ML-r2SCAN+rVV10 predicts that amorphous Lu59Zr41 oxide (remark: a learned potential made the glass) has an average cation coordination number of 6.21.

ML-r2SCAN+rVV10 gives Al24.1Si6.7P4.1La2.2O63 glass (remark: a learned potential made the glass) an average cation coordination number of 4.53.